About these data: all values are estimated by a machine-learned model of the named method and are neither calculated nor measured. Some random noise has been added.

Checked the ML-DFT-HSE06 interstitial trapping energy (energy before capture minus energy after, neutral charge states throughout) for germanium (Ge) containing the Au_i defect attached to the S3V complex and got 2.6 eV.
For the segregation energy (dopant energy at the best interface site minus that inside the semiconductor) of Mg occupying one Si site sitting between the PtTe₂ (relaxed from COD 1537197) film and the Si (110) surface (remark: an idealized interface), ML-DFT-r2SCAN yields about -3.1 eV.
The work of separation after relaxation obtained with ML-DFT-r2SCAN for Au (001) bonded to Si-terminated CoSi (111) (FeSi structure) with F at a dose of 1.1e15 cm^-2 in between (remark: not checked against measurements) is 0.01 J/m².
The entry for Mg (0001) deposited over O at 2.8 atoms per nm² on V-terminated V₃Si (001) (A15 structure) (remark: this method has passed no lab check, and failed one on pairs that react) records the ML-r²SCAN+rVV10 separation energy per unit area (after relaxation, impurity kept on the side that minimizes the energy) as 1.80 J/m².
If you need the dopant segregation energy (positive if the dopant prefers the semiconductor interior to every interface site) for one Cu atom in an interstitial position at the plane of contact between V (bcc) and Si (110) (remark: an idealized interface), ML-DFT-r2SCAN gives about -1.9 eV.
With the ML-DFT-HSE06 functional, the Eb (isolated defects minus complex) for neutral pair from neutral constituents for the Br-Cu pair (BrSi–CuGe) in zinc blende Si0.5Ge0.5 (an ordered alloy) works out to 2.46 eV.
Question: For a single Te atom replacing Si at the interface between Y₂Au and Si (110) (remark: an idealized interface), what is the interfacial segregation energy (energy at the preferred interface site, taking the semiconductor interior as zero) in ML-DFT-r2SCAN? Answer: -2.98 eV.
Within the ML-DFT-r2SCAN approximation, the film-substrate work of separation (including relaxation, with the impurity remaining on the surface where it is more stable) for TaSi₂ (112̄1) (C40 structure) covered first with 8.7 atoms/nm² of S and then with Pb (001) (remark: not checked against measurements) takes the value 0.25 J/m².
If you need the total binding energy (neutral cluster relative to all its separate neutral parts, positive if bound) for a single C3AlV defect in α-Ge, ML-DFT-HSE06 gives 0.8 eV.
The ML-r²SCAN+rVV10 relaxed separation energy per unit area for a layer of Nb (110) on a substrate of Ta-terminated TaN (0001) (tungsten carbide structure) with 5.2e14 atoms/cm² of H sandwiched between them (remark: this method has passed no lab check, and failed one on pairs that react) is 4.5 J/m².
ML-DFT-HSE06 pair binding energy (positive if bound) for neutral pair from neutral constituents for P on Si's site next to interstitial Pd in α-quartz SiO2 (P3221): 1.7 eV.
In this work, the impurity-modified work of separation for TiB (210) (FeB structure) covered first with an amount of B equivalent to 0.44 ML and then with Mg (0001) (remark: this method has passed no lab check, and failed one on pairs that react) at the ML-r²SCAN+rVV10 level is about 2.56 J/m².
For substitutional In on the Ge site paired with substitutional Hf on the Ge site in zinc blende SiGe (compositionally ordered alloy), the ML-DFT-HSE06 binding energy (positive if they attract) (between neutral defects) is 0.29 eV.
